Machine-learning estimates for possibly hypothetical materials (not calculations).

We ran ML-r2SCAN+U on a neutral O vacancy in Fe13Ti7O30 (P1) (O-rich) and found that its E_f is 4.0 eV. We ran ML-r2SCAN+U on the neutral O vacancy in BiNi2LaV2O10 (P21/m) (O-rich growth conditions) and found that its E_f is 4.2 eV.